Rough figures, taken from calculations and perturbed at random.

The approximate r²SCAN value of the segregation energy at the deepest site for Ti in Rh at 400 K is -0.05 eV.
Property: segregation energy at the deepest site; system: the Pd impurity in Ir at T = 500 K; approximate r²SCAN value: -0.50 eV.
For Na in hcp Co at 600 K, the segregation energy at the deepest site expected from approximate r²SCAN is about -0.95 eV.
The entry for the Hf impurity in W at T = 900 K records the approximate r²SCAN segregation energy at the deepest site as about -0.53 eV.
For the P impurity in Au at T = 450 K, the segregation energy at the deepest site at the approximate r²SCAN level of theory is -0.36 eV.
